# Properties predicted by machine learning for real and hypothetical materials

orthorhombic ordered Al₀.₅Ga₀.₅F₃ (Amm2, no. 38) was studied in ML-r2SCAN+U, where its hole effective mass equals 4.5 m_0.
Within ML-r2SCAN+rVV10 with HSE06 band edges, single-layer HfSe₂/NbS₂ (remark: this method failed a lab check) is found to have an electron Schottky barrier of 1.19 eV.
Within ML-DFT-r2SCAN, monoclinic Zn₄PdNi (C2/m, no. 12) is found to have a formation enthalpy of -0.29 eV/atom.
Within ML-r2SCAN+rVV10, Rh (001) on top of Mo-terminated A15-structured Mo₃Si (001) (remark: this method failed a lab check) is found to have an interface separation energy of 5.07 J m-2.
Ba3C4N2 (P21/c) was studied in ML-DFT-r2SCAN, where its elastic shear modulus equals 22.0 GPa.
Within ML-DFT-r2SCAN, orthorhombic CuAl₂As₆ (Pca2₁, no. 29) is found to have a predicted electronic band gap of 0.00 eV.
Within ML-DFT-r2SCAN, monoclinic ReSm₃O₈ (P2₁/c, no. 14) is found to have a bulk modulus of 134 GPa.
monoclinic ZnRh₂La₂ (C2/c, no. 15) was studied in ML-DFT-r2SCAN, where its formation enthalpy equals -0.72 eV/atom.
A dilute Al impurity in β-calcium was studied in ML-DFT-r2SCAN, where its impurity solution energy relative to its pure element equals 0.03 eV.
Ni₃Se₂ (10-11) [R32]/ZrO₂ (11-1) [P2₁/c] was studied in ML-r2SCAN+rVV10 with HSE06 band edges (remark: this method failed a lab check), where its electron Schottky barrier equals 1.69 eV.
A (102) slab of orthorhombic Bi₇Sn₉Zr₄₂La₄As (Amm2, no. 38) was studied in ML-DFT-r2SCAN, where its work function equals 3.55 eV.
a-SiO₂-Y₂O₃-Al₂O₃-MgO (molar ratio 55.5:20:9:15.5) was studied in ML-DFT-r2SCAN (remark: a learned potential made the glass), where its formation energy equals -3.25 eV/atom.